Machine-learning estimates, not calculations

{"compound": "CsCl-type ErMg(110)/orthorhombic ScAlN2(100) [wurtzite (11-20)] stack", "method": "surrogate r2SCAN+rVV10", "remark": "this method failed a lab check: work of separation", "work of separation [J m⁻²]": 2.2}
{"compound": "C2 Ni5Ge3(110) on Pm-3m SmRh(100)", "method": "surrogate r2SCAN+rVV10", "work of separation [J m⁻²]": 3.8}
{"compound": "orthorhombic YCuS2(100)/monoclinic In6S7(001) stack", "method": "surrogate r2SCAN+rVV10", "work of separation [J m⁻²]": 0.6}
{"compound": "orthorhombic SrCaSn(001)/orthorhombic AlGaN2(100) [wurtzite (11-20)] stack", "method": "surrogate r2SCAN+rVV10", "work of separation [J m⁻²]": 1.4}